Neural-network predictions for possibly hypothetical materials (not first-principles results):

ML-r2SCAN+rVV10 gives RbNaMn3S4 (Cm, monoclinic) a distance to the next valence band of 0.109 eV. ML-r2SCAN+rVV10 predicts that TiAl2Ni6Te15 (P63/mmc, hexagonal) has a formation energy with spin-orbit coupling of -0.31 eV/atom. ML-r2SCAN+rVV10 predicts that InIr4Se8 (F-43m, cubic) has a reflectance (650 nm) of 37.1 %. ML-r2SCAN meta-GGA predicts that Fe5Te2O3 (R-3m) has a hole polaron binding of 55 meV.